Machine-learning estimates, not calculations

Within ML-HSE06, the Sn_Ti substitutional defect with a single Sn atom replacing Ti as its nearest neighbour in rutile TiO2 is found to have a reaction energy gain for Sn_Ti(0) + Sn_Ti(0) → Sn_Ti–Sn_Ti(0) of -0.14 eV. Within ML-estimated HSE06, the Li interstitial paired with Ga on the Zr sublattice at nearest-neighbour distance in monoclinic ZrO2 is found to have a binding energy (positive if they attract) (Ga_Zr(+1) + Li_i(+1) → Ga_Zr–Li_i(+2)) of 0.47 eV.